At the ML-r²SCAN+SOC level, ZrS2Br2 (P-1) shows a linear spin-splitting coefficient for holes of 0.000 eV Å.